Surrogate-model predictions

ML-estimated HSE06 run on InGaZnO4 (P2/m), complex of substitutional Ag on the In site and F occupying one O site at nearest-neighbour separation, an ordered alloy finished: binding energy (positive if they attract) (Ag_In(-1) + F_O(+1) → Ag_In–F_O(0)) = 0.84 eV
surrogate HSE06 run on diamond cubic Si, Bi on Si's site next to Mg on Si's site finished: energy gain upon Bi_Si(+1) + Mg_Si(0) → Bi_Si–Mg_Si(+1) = 0.87 eV
ML-HSE06 run on zinc-blende BAs, titanium in place of one boron atom next to an arsenic atom at an interstitial site (remark: shallow levels aren't counted) finished: thermodynamic 0/-1 level above the valence band = 1.56 eV
ML-predicted HSE06 run on monoclinic HfO2 (P21/c), nearest-neighbor pair of a lithium interstitial and substitutional molybdenum on the hafnium sublattice (remark: shallow levels aren't counted) finished: ε(+1/0) above the valence band maximum = 4.18 eV
ML-predicted HSE06 run on HfZrO4 (Pc), single La atom replacing Zr next to a single Cu atom replacing Zr, an ordered alloy finished: fixed-charge binding energy for Cu_Zr(+1) + La_Zr(0) → Cu_Zr–La_Zr(+1) = 1.21 eV
estimated r2SCAN run on bulk 2H-MoS2, interstitial H carrying total charge +1 finished: energy barrier for diffusion (excluding formation) = 0.54 eV
ML-estimated HSE06 run on β-Ga2O3 (C2/m), complex of the In-on-Ga substitution and an interstitial Be atom at nearest-neighbour separation finished: association energy for In_Ga(0) + Be_i(+2) → In_Ga–Be_i(+2) = 0.02 eV
ML-HSE06 run on 4H-SiC, single Si atom replacing C with Ag on the C sublattice as its nearest neighbour (remark: shallow levels aren't counted) finished: ε(+1/0) referenced to the valence band edge = 1.17 eV